A fitted model's guesses for real and hypothetical materials

crystal; symmetry; functional; mean electron effective mass [m_e]
rhombohedral Cd₄O₃S; No. 160; ML-r2SCAN; 0.104